At the ML-DFT (r2SCAN) level, Mg4Zr4Fe2Mo6In2C9 (C2/m) shows a shear modulus μ of 77 GPa. According to ML-DFT (r2SCAN), the (011) surface of K3Li(BF4)4 (Pm) has a surface energy γ of 0.19 J/m2. According to ML-DFT (r2SCAN), the (1 1 0) face of CuHgZnAlTe₄ (I4̄) has a surface energy γ of 0.34 J/m2. According to ML-r²SCAN+rVV10, the ZrSiTe/1L ZrS₂ contact has an unrelaxed interfacial cleavage energy of 0.26 J/m2. At the ML-DFT (r2SCAN) level, the (0 1 0) face of Sr₂BeS₃ (Imm2) (from the bulk band edges) shows an ionization potential of 4.70 eV. According to ML-DFT (r2SCAN), the (110) surface of LaFe4Sb12 (Im-3) has a surface energy γ of 0.84 J/m2. At the ML-DFT (r2SCAN) level, SrCa₇La₂Pd₄ (Ama2) shows a bulk resistivity at room temperature of 81 μΩ-cm. At the ML-DFT (r2SCAN) level, Ir₂CuC (Cmcm) shows a plasma frequency of 4.98 eV. According to ML-DFT (r2SCAN), WMoN₄ (P6̄m2) has a shear modulus μ of 233 GPa. According to ML-r²SCAN+rVV10, melt-quenched amorphous Ta–La–Si–O (12.8 at.% Ta, 10.2 at.% La, 9.9 at.% Si and 67.1 at.% O) (remark: a learned potential made the glass) has a Young's modulus of 78 GPa. At the ML-DFT (PBEsol) level, NaTi2V3O12 (Cmcm) shows a shear modulus μ of 32.3 GPa. At the ML-DFT (r2SCAN) level, NbSi2 on InGaAs2(001) shows an energy per unit interface area of 1.44 J/m2. According to ML-DFT (r2SCAN), Eu on BeTe(001) has an energy per unit interface area of -3.10 J/m2. According to ML-DFT (r2SCAN), LiSrMgGaS₄ (I4̄) has a high-frequency dielectric constant of 4.51. At the ML-DFT (r2SCAN) level, Ba₂AlTaO₆ (Fm3̄m) shows a high-frequency dielectric constant of 4.31. According to ML-r²SCAN+rVV10, Cu2WS4 (P-42m) has an electron effective mass of 1.28 mₑ.